Surrogate-model predictions

TaO₂(110) (P4₂/mnm)/Ba₂ZnSb₂(010) (Ibam) by ML-predicted r2SCAN+rVV10 (remark: this method failed a lab check: work of separation) -> work of separation 0.8 J m⁻²
LaS(100) (Fm-3m)/Ca₂Ge(100) (Pnma) by ML-predicted r2SCAN+rVV10 (remark: this method failed a lab check: work of separation) -> work of separation 0.9 J m⁻²
LuIr₂(100) (Fd-3m)/Co₂MnSi(111) (Fm-3m) by ML-predicted r2SCAN+rVV10 -> work of separation 4.3 J m⁻²
HoTl(100) (Pm-3m)/MoSi₂(001) (I4/mmm) by ML-predicted r2SCAN+rVV10 -> work of separation 3.5 J m⁻²
YPt₂(110) (Fd-3m)/HfMo₂(110) (Fd-3m) by ML-predicted r2SCAN+rVV10 -> work of separation 4.7 J m⁻²
Fm-3m Pt(111) on P63/mmc Ti3AlC2(0001) by ML-predicted r2SCAN+rVV10 -> work of separation 6 J m⁻²
CoPt(100) (P4/mmm)/CuGaS₂(110) (I-42d) by ML-predicted r2SCAN+rVV10 (remark: this method failed a lab check: work of separation) -> work of separation 2.3 J m⁻²
ScAlN₂(100) (Pmc2₁) [wurtzite (11-20)]/TlSbTe₂(11-20) (R-3m) by ML-predicted r2SCAN+rVV10 -> work of separation 0.8 J m⁻²
RbDyO₂(0001) (R-3m)/SrCO₃(001) (Pnma) by ML-predicted r2SCAN+rVV10 -> work of separation 0.6 J m⁻²
Ti₃AlC₂(0001) (P6₃/mmc)/PdTe₂(0001) (P-3m1) by ML-predicted r2SCAN+rVV10 -> work of separation 3.1 J m⁻²
Ni₃P(110) (I-4)/PtSn(10-11) (P6₃/mmc) by ML-predicted r2SCAN+rVV10 -> work of separation 2.5 J m⁻²
Pd₂B(010) (Pnnm)/Nd(0001) (P6₃/mmc) by ML-predicted r2SCAN+rVV10 -> work of separation 3.1 J m⁻²
P4/mmm CuAu(110) on Fm-3m CaO(100) by ML-predicted r2SCAN+rVV10 (remark: this method failed a lab check: work of separation) -> work of separation 0.9 J m⁻²
Mo₃Ge(111) (Pm-3n)/Zr(0001) (P6₃/mmc) by ML-predicted r2SCAN+rVV10 -> work of separation 4.4 J m⁻²
TbHg(111) (Pm-3m)/Ar(111) (Fm-3m) by ML-predicted r2SCAN+rVV10 (remark: this method failed a lab check: work of separation) -> work of separation 0.3 J m⁻²
SrRuO₃(100) (Pnma)/Ta₃AlC₂(0001) (P6₃/mmc) by ML-predicted r2SCAN+rVV10 -> work of separation 3.5 J m⁻²